Properties predicted by machine learning for known or invented materials (not calculations).

Calculations on HfGeTe4 (space group Cmc21) (temperature: 300) with ML-r²SCAN+D4 yield a mean lattice thermal conductivity with one isotope of each element at 300 K by the Boltzmann equation in r2SCAN of 3 W/(m K).

With ML-r²SCAN+rVV10, we obtain for LiYMn2Hg2Te6 (space group R-3) a mean lattice thermal conductivity with one isotope of each element at 300 K by the Boltzmann equation in r2SCAN of 0.5 W/(m K).

Calculations on Mg12Se2S21 (space group P3) with ML-r²SCAN+rVV10 yield a mean lattice thermal conductivity with one isotope of each element at 300 K by the Boltzmann equation in r2SCAN of 1.8 W/(m K).

Calculations on ordered RbGa0.5Al0.5Sn2 (space group P21) (temperature: 300) with ML-DFT-r2SCAN yield a mean lattice thermal conductivity with one isotope of each element at 300 K by the Boltzmann equation in r2SCAN of 1.0 W/(m K).

Calculations on ordered Mg0.5Cd0.5Sb2 (space group F222) (temperature: 300) with ML-r²SCAN+rVV10 yield a mean lattice thermal conductivity with one isotope of each element at 300 K by the Boltzmann equation in r2SCAN of 2.2 W/(m K).

Calculations on InHfO4 (space group P2/c) (at a temperature of 300 K) with ML-DFT-r2SCAN yield an isotopically pure lattice thermal conductivity of 9 W/(m K).

With ML-DFT-r2SCAN, we obtain for CdIn16Ge7Te32 (space group I-4) (temperature: 300) a mean lattice thermal conductivity with one isotope of each element at 300 K by the Boltzmann equation in r2SCAN of 0.7 W/(m K).

With ML-r²SCAN+rVV10, we obtain for MgZnOSe (space group R3m) a mean lattice thermal conductivity with one isotope of each element at 300 K by the Boltzmann equation in r2SCAN of 20 W/(m K).

With ML-DFT-r2SCAN, we obtain for Ba4TiIn2P14 (space group P42/nmc) a mean lattice thermal conductivity with one isotope of each element at 300 K by the Boltzmann equation in r2SCAN of 1.5 W/(m K).

Calculations on K4TlPb2BiO6 (space group P21) (temperature: 300) with ML-DFT-r2SCAN yield a mean lattice thermal conductivity with one isotope of each element at 300 K by the Boltzmann equation in r2SCAN of 0.8 W/(m K).

Calculations on Sr2Pa2O7 (space group Cm) (at 300 K) with ML-DFT-r2SCAN yield an isotopically pure lattice thermal conductivity of 2.8 W/(m K).

Calculations on ordered AuInTe1.5S0.5 (space group C2) (at a temperature of 300 K) with ML-r²SCAN+rVV10 yield an isotopically pure lattice thermal conductivity of 1.0 W/(m K).

With ML-DFT-r2SCAN, we obtain for Bi2MoO6 (space group Pca21) (temperature: 300) a mean lattice thermal conductivity with one isotope of each element at 300 K by the Boltzmann equation in r2SCAN of 1.6 W/(m K).

With ML-DFT-r2SCAN, we obtain for Sr2AcAlO5 (space group I4/mcm) (at a temperature of 300 K) an isotopically pure lattice thermal conductivity of 2.2 W/(m K).

Calculations on Ba4SF6 (space group P42/nmc) with ML-DFT-r2SCAN yield a mean lattice thermal conductivity with one isotope of each element at 300 K by the Boltzmann equation in r2SCAN of 3 W/(m K).

Calculations on Mg2TeSe (space group P-421m) with ML-r²SCAN+rVV10 yield a mean lattice thermal conductivity with one isotope of each element at 300 K by the Boltzmann equation in r2SCAN of 10 W/(m K).

Calculations on Sr2FeNbO6 (space group P21) (at a temperature of 300 K) with ML-r²SCAN+U yield an isotopically pure lattice thermal conductivity of 2.7 W/(m K).

Calculations on CdIn2SnP4 (space group I-4) (temperature: 300) with ML-r²SCAN+rVV10 yield a mean lattice thermal conductivity with one isotope of each element at 300 K by the Boltzmann equation in r2SCAN of 26 W/(m K).

With ML-DFT-r2SCAN, we obtain for NaMgCl3 (space group Pnma) (temperature: 300) a mean lattice thermal conductivity with one isotope of each element at 300 K by the Boltzmann equation in r2SCAN of 1.4 W/(m K).

With ML-DFT-r2SCAN, we obtain for Mg3O(OH)4 (space group P-3m1) a mean lattice thermal conductivity with one isotope of each element at 300 K by the Boltzmann equation in r2SCAN of 14 W/(m K).

Calculations on K2UO4 (space group I4/mmm) (at 300 K) with ML-DFT-r2SCAN yield an isotopically pure lattice thermal conductivity of 3 W/(m K).

With ML-r²SCAN+U, we obtain for MgMnTeO6 (space group P312) (at 300 K) an isotopically pure lattice thermal conductivity of 14 W/(m K).

Calculations on Cs2Ag2HgAs2 (space group C2/m) with ML-DFT-r2SCAN yield a mean lattice thermal conductivity with one isotope of each element at 300 K by the Boltzmann equation in r2SCAN of 0.7 W/(m K).

With ML-DFT-r2SCAN, we obtain for Rb2LiAlP2 (space group Cmce) (at a temperature of 300 K) an isotopically pure lattice thermal conductivity of 2.7 W/(m K).